{"compound": "Zr", "space_group": "P6/mmm, hexagonal", "system": "dilute solid solution of aluminum", "method": "ML-r2SCAN", "enthalpy of solution from the pure element [eV]": -0.75}
{"compound": "diamond-structured C (110)–Re (0001) interface", "method": "ML-r²SCAN+rVV10 with HSE06 band edges", "electron barrier height [eV]": 4.21}
{"compound": "Be2NiGe", "space_group": "Fm-3m, cubic", "system": "germanium–nickel anti-site defect pair, charge: 0", "method": "ML-r2SCAN", "swap energy ΔE_swap for two nearby atoms [eV]": 1.31}
{"compound": "KUGe2O7", "space_group": "P2/m, monoclinic", "method": "ML-r²SCAN+U", "elastic shear modulus [GPa]": 32.9}
{"compound": "Cu2HfO4", "space_group": "Pbam, orthorhombic", "system": "copper vacancy migration, ion charge: 2, path: the easiest", "method": "ML-r²SCAN on a learned potential's paths", "migration energy ΔE_m [eV]": 0.92}
{"compound": "(301) Cr2B surface", "space_group": "I4/mcm, tetragonal", "method": "an ML model of the study of adsorption in HSE06+D4 (starting from r²SCAN's structures)", "H adsorption energy (HSE06+D4) [eV]": -1.22}
{"compound": "largely disordered TlZn/amorphous ZrO2", "method": "ML-r2SCAN", "remark": "a learned potential made the glass; this method failed a lab check", "effective work function of the metal on the dielectric [eV]": 3.86}
{"compound": "LiAc2TaS6", "space_group": "R-3, rhombohedral", "system": "sulfur-on-lithium antisite defect", "method": "ML-HSE06", "remark": "further charges may be stable", "E(-/0) - E_VBM [eV]": 1.07}
{"compound": "(10-10) Na2SnTe4 surface", "space_group": "P31m, trigonal", "system": "from the bulk band edges", "method": "ML-r2SCAN", "IP [eV]": 4.63}
{"compound": "tetragonal AgInSe2 (110)/rhombohedral LaAlO3 (11-20) heterointerface", "method": "ML-r²SCAN+rVV10 with HSE06 band edges", "VBM of the film relative to the substrate [eV]": 2.36}
{"compound": "NaTaO3–CaSnO3 heterointerface, pseudomorphic on AgTaO3(001)", "method": "an ML model of a dielectric-dependent hybrid + spin-orbit coupling", "remark": "this method failed a lab check", "VBM of the first layer relative to the second layer [eV]": 0.49}
{"compound": "Ga0.46Ge0.19Te0.26Se0.09 glass", "method": "ML-r²SCAN+rVV10", "remark": "a learned potential made the glass", "tensile modulus [GPa]": 54}